Surrogate-model predictions

Q: What does ML-estimated r2SCAN+rVV10 give for tetragonal HfO2(001)/tetragonal OsAl2(001)?
A: The work of separation W_sep is 1.93 J/m^2.

Q: What does ML-estimated r2SCAN+rVV10 give for orthorhombic Pd3B(010)/orthorhombic BeSiN2(100) (remark: this method failed a lab check: work of separation)?
A: The work of separation W_sep is 2.49 J/m^2.

Q: What does ML-estimated r2SCAN+rVV10 give for the Rh(111)/MoB(110) interface (remark: this method has passed no lab check, and failed one on pairs that react)?
A: The work of separation W_sep is 4.65 J/m^2.

Task: estimate the ML-estimated r2SCAN+rVV10 result for Ima2 Ba2In2O5(100) on P42/mnm GeO2(110).
Answer: work of separation W_sep 2.14 J/m^2

Q: What does ML-estimated r2SCAN+rVV10 give for cubic ScSb(100)/cubic PbS(110) (remark: this method failed a lab check: work of separation)?
A: The work of separation W_sep is 0.84 J/m^2.

Task: estimate the ML-estimated r2SCAN+rVV10 result for monoclinic TaSb2(001)/GaSe(0001) [P63/mmc] (remark: this method failed a lab check: work of separation).
Answer: work of separation W_sep 0.74 J/m^2

Task: estimate the ML-estimated r2SCAN+rVV10 result for cubic TiRe(100)/tetragonal V8N(110).
Answer: work of separation W_sep 7.42 J/m^2

Task: estimate the ML-estimated r2SCAN+rVV10 result for Pm-3m HoRh(100) on Pm-3m KMgF3(110) (remark: this method failed a lab check: work of separation).
Answer: work of separation W_sep 0.95 J/m^2

Q: What does ML-estimated r2SCAN+rVV10 give for tetragonal FeGa3(001)/tetragonal AuBr(001)?
A: The work of separation W_sep is 0.46 J/m^2.

Task: estimate the ML-estimated r2SCAN+rVV10 result for Im-3m Nb(100) on P63/mmc PtSn(10-11).
Answer: work of separation W_sep 4.04 J/m^2

Q: What does ML-estimated r2SCAN+rVV10 give for Pnma HfSi(210) on Pm-3m HoTl(100)?
A: The work of separation W_sep is 2.68 J/m^2.

Task: estimate the ML-estimated r2SCAN+rVV10 result for P6/mmm SrPd5(11-21) on P6/mmm ThIr5(11-21).
Answer: work of separation W_sep 4.24 J/m^2

Q: What does ML-estimated r2SCAN+rVV10 give for hexagonal Zr5Si3(0001)/trigonal Ge2As2Te5(0001) (remark: this method failed a lab check: work of separation)?
A: The work of separation W_sep is 2.58 J/m^2.

Q: What does ML-estimated r2SCAN+rVV10 give for cubic TbHg(111)/rhombohedral SmSI(0001) (remark: this method failed a lab check: work of separation)?
A: The work of separation W_sep is 0.98 J/m^2.

Task: estimate the ML-estimated r2SCAN+rVV10 result for hexagonal WC(10-10)/cubic HoTe(100).
Answer: work of separation W_sep 2.08 J/m^2

Task: estimate the ML-estimated r2SCAN+rVV10 result for cubic V(110)/hexagonal Nb2GaC(10-10).
Answer: work of separation W_sep 3.31 J/m^2

Task: estimate the ML-estimated r2SCAN+rVV10 result for hexagonal Cd(10-11)/tetragonal Ti5Te4(110).
Answer: work of separation W_sep 0.82 J/m^2

Q: What does ML-estimated r2SCAN+rVV10 give for trigonal TiTe2(0001)/triclinic Te3SeO8(001) (remark: this method failed a lab check: work of separation)?
A: The work of separation W_sep is 0.19 J/m^2.

Task: estimate the ML-estimated r2SCAN+rVV10 result for orthorhombic HfSi(001)/orthorhombic CuTe(001).
Answer: work of separation W_sep 0.88 J/m^2

Q: What does ML-estimated r2SCAN+rVV10 give for cubic LaB6(111)/cubic Li2O(111) (remark: this method failed a lab check: work of separation)?
A: The work of separation W_sep is 0.54 J/m^2.

Task: estimate the ML-estimated r2SCAN+rVV10 result for Pm-3m CsPbCl3(100) on Fm-3m KCl(100).
Answer: work of separation W_sep 0.26 J/m^2

Q: What does ML-estimated r2SCAN+rVV10 give for hexagonal Ti(0001)/rhombohedral KErS2(0001) (remark: this method failed a lab check: work of separation)?
A: The work of separation W_sep is 0.4 J/m^2.

Q: What does ML-estimated r2SCAN+rVV10 give for tetragonal Pt2Si(100)/cubic SrTiO3(100) (remark: this method failed a lab check: work of separation)?
A: The work of separation W_sep is 1.34 J/m^2.

Q: What does ML-estimated r2SCAN+rVV10 give for TiSi2(010) [Fddd]/trigonal Ta2C(0001)?
A: The work of separation W_sep is 4.41 J/m^2.